Predictions of a model fitted to DFT for real and hypothetical materials:

Ca3ZnNi4(SO4)8 [C2/m] was studied in ML-r2SCAN+U (remark: without LO-TO splitting), where its top zone-centre optical mode equals 1282 cm^-1.

Se3Cu4 [C2/m] was studied in ML-r²SCAN, where its formation energy equals -0.2 eV atom⁻¹.